## YScCu₁₀ (Pmmm)
ML-r2SCAN meta-GGA results
−ε_1/ε_2 at 633 nm: 0.75